Estimated by a model fitted to DFT

We ran ML-r2SCAN+rVV10 on tetragonal Zr2Ni (101)/hexagonal Re (0001) and found that its work of separation is 4.31 J/m².